Estimates only: a machine-learned model predicted what each named method would give, and no value below is a calculation or measurement. Some random noise has been added.

ML-r2SCAN interfacial segregation energy (energy at the preferred interface site, taking the semiconductor interior as zero) for the B-on-Si substitution at an interface site in the amorphous Ga2O3/Si(001) stack (remark: an idealized interface; a learned potential made the glass): about 0.0 eV.
ML-r2SCAN segregation energy (energy change on moving the dopant from inside the semiconductor to its most stable interface site) for an interface between TaNi2 and Ge(111) containing an extra W atom between lattice sites (remark: an idealized interface): about -3.8 eV.
The ML-r2SCAN prediction for the dopant segregation energy (positive if the dopant prefers the semiconductor interior to every interface site) of a single Sn atom replacing Ge at the interface of Sb on Ge(110) (remark: an idealized interface) is -0.2 eV.
The predicted minimum segregation energy (interface minus semiconductor interior, at the most favourable site) for Sb substituting for Ge where amorphous La0.6Al0.4O1.5 meets Ge(001) (remark: an idealized interface; a learned potential made the glass), using ML-r2SCAN, is -0.5 eV.
